ML estimates for known or invented materials:

Calculations on As in the Cu matrix (T = 750 K) with ML-DFT (r2SCAN) yield a free energy change per solute atom on segregation from the bulk to grain boundaries of -0.59 eV.
With ML-r²SCAN with HSE06's shift, we obtain for amorphous Si66Al34 oxynitride with 23% N (remark: a learned potential made the glass; this method failed a lab check) a predicted optical gap E_opt from Tauc extrapolation of 5.73 eV.